Machine-learning estimates, not calculations

YGe(001) deposited on tetragonal ZrO2(100) / ML-r²SCAN+rVV10 (remark: this method failed a lab check: work of separation) / work of separation 1.8 J/m²
SnSe2(0001) deposited on CaMg2As2(10-11) / ML-r²SCAN+rVV10 / work of separation 0.4 J/m²
Gd2BiO2(101) deposited on LaZn(110) / ML-r²SCAN+rVV10 / work of separation 1.8 J/m²
Pt(110) deposited on Cr(110) / ML-r²SCAN+rVV10 / work of separation 5.2 J/m²